# Values estimated by a neural network for real and hypothetical materials (not simulated directly)

We ran ML-r2SCAN+rVV10 with HSE06 band edges on monolayer BiOBr on RhTe2 (remark: this method failed a lab check) and found that its electron barrier is 0.2 eV.

We ran ML-r2SCAN+rVV10 with HSE06 band edges on 1L-MoSi2N4/Nb (110) (remark: this method failed a lab check) and found that its electron barrier is 0.1 eV.

We ran ML-r2SCAN+rVV10 with HSE06 band edges on 1L-PtS2/Mg (0001) (remark: this method failed a lab check) and found that its electron barrier is 1.2 eV.

We ran ML-r2SCAN+rVV10 with HSE06 band edges on 1L-ZrSe2/In (101) (remark: this method failed a lab check) and found that its electron barrier is 0.2 eV.

We ran ML-r2SCAN+rVV10 with HSE06 band edges on 1L-MoSi2N4/Ni (110) (remark: this method failed a lab check) and found that its electron barrier is 0.0 eV.

When 1L-Bi2Te3/HfSiS is calculated with ML-r2SCAN+rVV10 with HSE06 band edges (remark: this method failed a lab check), the electron barrier is -0.3 eV.

We ran ML-r2SCAN+rVV10 with HSE06 band edges on 1L-MoSi2N4/NbS2 (remark: this method failed a lab check) and found that its electron barrier is 2.0 eV.

When 1L-MoS2/ZrSiS is calculated with ML-r2SCAN+rVV10 with HSE06 band edges (remark: this method failed a lab check), the electron barrier is 0.7 eV.

We ran ML-r2SCAN+rVV10 with HSE06 band edges on 1L-WS2/NbS2 (remark: this method failed a lab check) and found that its electron barrier is 2.0 eV.

We ran ML-r2SCAN+rVV10 with HSE06 band edges on 1L-α-In2Se3 (tetrahedral In down)/1T-TaS2 (remark: this method failed a lab check) and found that its electron barrier is 1.1 eV.

When 1L-Sb2Te3/Cd (0001) is calculated with ML-r2SCAN+rVV10 with HSE06 band edges (remark: this method failed a lab check), the electron barrier is -0.3 eV.

When 1L-SnS2/Bi (0001) is calculated with ML-r2SCAN+rVV10 with HSE06 band edges (remark: this method failed a lab check), the electron barrier is 0.2 eV.

When 1L-ZrNCl/Pd (111) is calculated with ML-r2SCAN+rVV10 with HSE06 band edges (remark: this method failed a lab check), the electron barrier is 0.3 eV.

We ran ML-r2SCAN+rVV10 with HSE06 band edges on 1L-PtSe2/PtTe (remark: this method failed a lab check) and found that its electron barrier is 0.8 eV.

We ran ML-r2SCAN+rVV10 with HSE06 band edges on 1L-SnS2/NbSe2 (remark: this method failed a lab check) and found that its electron barrier is 0.8 eV.

When monolayer HfSe2 on PtTe2 is calculated with ML-r2SCAN+rVV10 with HSE06 band edges (remark: this method failed a lab check), the electron barrier is 0.2 eV.

We ran ML-r2SCAN+rVV10 with HSE06 band edges on 1L-MoSi2N4/ZrC (100) (remark: this method failed a lab check) and found that its electron barrier is 0.2 eV.

We ran ML-r2SCAN+rVV10 with HSE06 band edges on 1L-α-In2Se3 (tetrahedral In down)/Ru (0001) (remark: this method failed a lab check) and found that its electron barrier is 0.1 eV.

When 1L-BiOI/TiS2 is calculated with ML-r2SCAN+rVV10 with HSE06 band edges (remark: this method failed a lab check), the electron barrier is 1.1 eV.

When 1L-HfS2/Zn (0001) is calculated with ML-r2SCAN+rVV10 with HSE06 band edges (remark: this method failed a lab check), the electron barrier is 0.3 eV.

We ran ML-r2SCAN+rVV10 with HSE06 band edges on 1L-arsenene/Ir (111) (remark: this method failed a lab check) and found that its electron barrier is 0.9 eV.

When 1L-WSSe (S side down)/Ir (110) is calculated with ML-r2SCAN+rVV10 with HSE06 band edges (remark: this method failed a lab check), the electron barrier is 0.8 eV.

When 1L-PdSe2/Pt (100) is calculated with ML-r2SCAN+rVV10 with HSE06 band edges (remark: this method failed a lab check), the electron barrier is 1.0 eV.

When 1L-SnO/Au (111) is calculated with ML-r2SCAN+rVV10 with HSE06 band edges (remark: this method failed a lab check), the electron barrier is 1.5 eV.